Surrogate-model predictions

crystal, functional, remark, result
hexagonal ZrNi3 (10-10) covered by orthorhombic V3B4 (112), ML-r2SCAN+rVV10, -, separation work 4.48 J/m²
cubic LaS (100) covered by cubic NdSe (100), ML-r2SCAN+rVV10, -, separation work 1.54 J/m²
Pt3Sn (111) in contact with Li-terminated LiAlO2 (101), ML-r2SCAN+rVV10, this method failed a lab check: a work of adhesion's change between two substrates, ideal work of separation (W_sep) 0.76 J/m²
C2/m MnPS3(001) on P-3m1 MgO2H2(0001), ML-r2SCAN+rVV10, -, separation work 0.26 J/m²
Ti (0001) in contact with polar orthorhombic hafnia-type HfO2 (100), ML-r2SCAN+rVV10, this method failed a lab check: a work of adhesion's change between two substrates, ideal work of separation (W_sep) 3.08 J/m²
hexagonal GaN (11-20) covered by cubic Laves phase NdPt2 (110), ML-r2SCAN+rVV10, this method failed a lab check: work of separation, separation work 2.29 J/m²
orthorhombic BaBr2 (001) covered by α-BiNbO4 (010), ML-r2SCAN+rVV10, -, separation work 0.34 J/m²
L12 NbIr3 (111) covered by cubic PtSn2 (111), ML-r2SCAN+rVV10, -, separation work 2.81 J/m²
hexagonal MoS2 (0001) covered by rhombohedral PdCoO2 (0001), ML-r2SCAN+rVV10, this method failed a lab check: work of separation, separation work 2.44 J/m²
trigonal SiO2 (01-11) covered by tetragonal Mo5Si3 (110), ML-r2SCAN+rVV10, this method failed a lab check: work of separation, separation work 2.07 J/m²
I41/a SrMoO4(001) on P63mc ZnO(11-20), ML-r2SCAN+rVV10, -, separation work 1.26 J/m²
trigonal SrGeTeO6 (11-22) covered by hexagonal LaGa2 (0001), ML-r2SCAN+rVV10, this method failed a lab check: work of separation, separation work 3.96 J/m²